Surrogate-model predictions

Crystal, Symmetry, System, Theory, Result
baddeleyite (zirconia), -, Ga-for-Zr substitution paired with Cr at an interstitial site (Ga(Zr)–Cr(i)), ML-predicted HSE06 hybrid DFT, pair binding energy (> 0 is attractive) for (Ga(Zr)-Cr(i))^{•••} from Ga(Zr)^{×} + Cr(i)^{•••} 1 eV
cubic aluminum arsenide, -, Cd-for-Al substitution paired with Mn at an interstitial site (Cd(Al)–Mn(i)), ML-estimated HSE06 hybrid DFT, pair binding energy (> 0 is attractive) for (Cd(Al)-Mn(i))′ from Cd(Al)′ + Mn(i)^{×} 0.18 eV
h-boron nitride, "P6_3/mmc, #194", O-for-N substitution paired with a Se-for-N substitution (O(N)–Se(N)), estimated HSE06 hybrid DFT, pair binding energy (> 0 is attractive) for (O(N)-Se(N))^{×} from O(N)^{×} + Se(N)^{×} 1.34 eV
hafnium oxide (HfO2), "Pca2_1, #29", Lu-for-Hf substitution paired with a N-for-O substitution (Lu(Hf)–N(O)), ML-estimated HSE06 hybrid DFT, pair binding energy (> 0 is attractive) for Fermi level at the conduction band minimum -0.39 eV
A-type lanthanum oxide, -, Ga-for-La substitution paired with F at an interstitial site (Ga(La)–F(i)), ML-predicted HSE06 hybrid DFT, pair binding energy (> 0 is attractive) for neutral pair from neutral constituents 0.41 eV
bixbyite indium oxide, -, antisite In on the O sublattice paired with a Sb-for-In substitution (In(O)–Sb(In)), surrogate HSE06 hybrid DFT, pair binding energy (> 0 is attractive) for (In(O)-Sb(In))^{•••••••} from In(O)^{•••••} + Sb(In)^{••} -2.5 eV
4H-silicon carbide, -, P-for-Si substitution paired with Li at an interstitial site (P(Si)–Li(i)), ML-predicted HSE06 hybrid DFT, pair binding energy (> 0 is attractive) for (P(Si)-Li(i))^{••} from P(Si)^{•} + Li(i)^{•} -0.43 eV
zinc-blende indium phosphide, -, N-for-P substitution paired with a Si-for-In substitution (N(P)–Si(In)), estimated HSE06 hybrid DFT, pair binding energy (> 0 is attractive) for (N(P)-Si(In))^{•} from N(P)^{×} + Si(In)^{•} -0.09 eV
HZO (HfZrO4), "Pc, #7", "As-for-O substitution paired with a W-for-Hf substitution (As(O)–W(Hf)), atomically ordered alloy", ML-predicted HSE06 hybrid DFT, pair binding energy (> 0 is attractive) for (As(O)-W(Hf))′′ from As(O)′ + W(Hf)′ 0.65 eV
c-silicon, -, substitutional N paired with Fe at an interstitial site (N(Si)–Fe(i)), surrogate HSE06 hybrid DFT, pair binding energy (> 0 is attractive) for neutral pair from neutral constituents 1.31 eV
α-quartz silica, -, Ge-for-Si substitution paired with Li at an interstitial site (Ge(Si)–Li(i)), ML-estimated HSE06 hybrid DFT, pair binding energy (> 0 is attractive) for Fermi level in the middle of the gap 0.02 eV
IGZO (InGaZnO4), "P2/m, #10", "Sn-for-In substitution paired with N at an interstitial site (Sn(In)–N(i)), atomically ordered alloy", estimated HSE06 hybrid DFT, pair binding energy (> 0 is attractive) for Fermi level at the conduction band minimum 0.48 eV
beta-Ga2O3, C2/m, As on O's site next to Fe on Ga's site, ML-estimated HSE06 hybrid DFT, pair binding energy (> 0 is attractive) for Fermi level in the middle of the gap 0.34 eV
α-alumina, -, Sr-for-Al substitution paired with an O monovacancy (Sr(Al)–V(O)), surrogate HSE06 hybrid DFT, pair binding energy (> 0 is attractive) for (Sr(Al)-V(O))′ from Sr(Al)′ + V(O)^{×} 1.16 eV
hafnium silicate (HfSiO4), "I4_1/amd, #141", N-for-O substitution paired with a Ti-for-Si substitution (N(O)–Ti(Si)), estimated HSE06 hybrid DFT, pair binding energy (> 0 is attractive) for neutral pair from neutral constituents 0.18 eV
2H-tungsten disulfide, -, Mo-for-W substitution paired with Fe at an interstitial site (Mo(W)–Fe(i)), surrogate HSE06 hybrid DFT, pair binding energy (> 0 is attractive) for (Mo(W)-Fe(i))^{•} from Mo(W)^{×} + Fe(i)^{•} -0.01 eV